Calculated results with some random noise added

When a complex of P at a Si site and a Si vacancy in 4H-SiC is calculated with approximate HSE06 (remark: P_Si–v_Si(+1) can rearrange into a lower defect; P_Si–v_Si can rearrange into a lower defect; v_Si can rearrange into a lower defect), the binding energy (positive if they attract) (P_Si(+1) + v_Si(0) → P_Si–v_Si(+1)) is 0.01 eV. When a complex of nitrogen replacing an oxygen atom and a vacancy on the oxygen site in θ-Al2O3 (C2/m) is calculated with approximate HSE06, the binding energy (Fermi level at mid-gap) is 1.3 eV. When the first-neighbour pair formed by substitutional N on the O site and the F-on-O substitution in α-quartz SiO2 (P3221) is calculated with approximate HSE06 (remark: F_O–N_O(+1) has rearranged away from the named sites), the Fermi-level-dependent binding energy at the valence band's top is -0.96 eV. When one Sn atom in place of a host Si atom in the first coordination shell of the Pt-on-Si substitution in silicon is calculated with approximate HSE06, the Fermi-level-dependent binding energy at the valence band's top is -0.26 eV. We ran approximate HSE06 on a single Sr atom replacing La immediately neighbouring the V_O defect in rhombohedral perovskite LaAlO3 and found that its binding energy of the -1 complex is 0.1 eV. We ran approximate HSE06 on Cu on the Ga sublattice as a nearest neighbour of the As monovacancy in zinc-blende GaAs (remark: v_As can rearrange into a lower defect) and found that its binding energy associated with Cu_Ga(0) + v_As(+1) → Cu_Ga–v_As(+1) is 1.88 eV. We ran approximate HSE06 on Al on Ga's site next to Ca on Ga's site in wurtzite GaN and found that its pair binding energy at total charge 0 is 0.05 eV. When a complex of F substituting for O and a missing O atom in monoclinic ZrO2 (P21/c) is calculated with approximate HSE06, the binding energy (positive if they attract) (between neutral defects) is 0.82 eV. When the Ag_Zn substitutional defect directly beside the Na-on-Zn substitution in wurtzite ZnO is calculated with approximate HSE06 (remark: a level of Na_Zn may be missing), the binding energy (positive if they attract) (Fermi level at the conduction band's bottom) is -0.34 eV. We ran approximate HSE06 on Al substituting for Ga next to substitutional N on the O sublattice in crystalline InGaZnO4, with Ga and Zn ordered in rows and found that its binding energy (positive if they attract) (between neutral defects) is -0.28 eV. When an In_Hf substitution paired with a S_O substitution in m-HfO2 is calculated with approximate HSE06 (remark: In_Hf–S_O(+7) may not be converged; the host may rearrange around In_Hf(+1); the host may rearrange around S_O(+6); S_O(+6) may not be converged; a level of In_Hf–S_O may be missing), the binding energy for In_Hf(+1) + S_O(+6) → In_Hf–S_O(+7) is 1.78 eV. We ran approximate HSE06 on P on Te's site next to a vacancy of Te in zinc-blende ZnTe (remark: P_Te–v_Te can rearrange into a lower defect; v_Te can rearrange into a lower defect) and found that its E_B (neutral) is 1.69 eV. When a complex of a Cd atom occupying an In site and Zn at an In site in ZB InP is calculated with approximate HSE06, the binding energy (positive if they attract) (Cd_In(-1) + Zn_In(-1) → Cd_In–Zn_In(-2)) is -0.09 eV. We ran approximate HSE06 on a Zr atom occupying a Ga site beside a Ca_Ga substitution in monoclinic Ga2O3 and found that its binding energy for E_F pinned at the conduction band's bottom is 0.49 eV. We ran approximate HSE06 on a nearest-neighbor pair of substitutional N on the O sublattice and Mg substituting for In in bixbyite In2O3 (Ia-3) (remark: the host may rearrange around Mg_In–N_O(+4)) and found that its binding energy associated with Mg_In(0) + N_O(+4) → Mg_In–N_O(+4) is 2.17 eV. We ran approximate HSE06 on a vacancy of O next to a vacancy of Ti in rutile TiO2 (remark: sensitive to the host's soft mode) and found that its complex binding energy with E_F at the host's own trapped electron's level is 0.28 eV.